According to ML-r2SCAN+rVV10 with HSE06 band edges, Pnma BaCu2Se2(001) on Fm-3m Cs2ZrCl6(110) has a valence-band edge of BaCu2Se2 above that of Cs2ZrCl6 of 3.77 eV.
According to ML-DFT (r2SCAN), monoclinic BaCa2Mn3Cd2S8 (space group P2_1/m, #11) (temperature: 300 K) has an isotopically pure κ_ph of 1.28 W m-1 K-1.
At the ML-HSE06, on the structure from r2SCAN level, cubic Li4Be3(PO4)3Cl (space group P-43n, #218) shows an electronic contribution to the dielectric constant of 2.37.
At the ML-r2SCAN with hybrid band edges level, a-B0.6Tm0.4O1.5/4H-SiC (remark: a learned potential made the glass; this method failed a lab check; 4f levels left out) shows an electron barrier height of 1.73 eV.
According to ML-r2SCAN+rVV10, triclinic P2S7 (space group P-1, #2) has a hole mass of 2.39 m_e.
At the ML-r2SCAN+rVV10 with HSE06 band edges level, TiSe2/single-layer PbI2 (remark: this method failed a lab check) shows a Schottky barrier to the conduction band of 1.26 eV.
According to ML-r2SCAN+rVV10, the orthorhombic SrNb2O5 (010) surface (space group Cmmm, #65) has a work function Φ of 2.52 eV.
At the ML-DFT (r2SCAN) level, monoclinic Ga2Pd2Au3 (space group C2/m, #12) shows an estimated band gap of 0.00 eV.